Machine-learning estimates, not calculations

* zinc-blende InP (space group F-43m), nearest-neighbour pair of C occupying one In site and Y at a site normally held by In: estimated HSE06 (remark: shallow levels aren't counted) ε(+1/-1) − E_V 1.29 eV
* 3C-SiC, Cl_C-Li_i complex: estimated HSE06 binding energy with pair and constituents neutral 0.38 eV
* wurtzite AlN, Ti on the Al sublattice with As substituting for N as its nearest neighbour: estimated HSE06 pair binding energy at total charge +1 0.47 eV
* SnO2 (space group P42/mnm), Fe migration by the interstitial mechanism, rutile, charge +1: surrogate r2SCAN migration barrier 0.23 eV